Calculated results with some random noise added

{"formula": "monoclinic HfO2", "sg": "P21/c", "case": "C on O's site next to Ca on Hf's site", "xc": "approximate HSE", "remark": "the host may rearrange around Ca_Hf(0)", "binding energy (neutral pair from neutral constituents, positive = bound) [eV]": 4.67}